CuGa2Si2 (space group P6_3/mmc, hexagonal) / ML-r2SCAN / bulk modulus: 90 GPa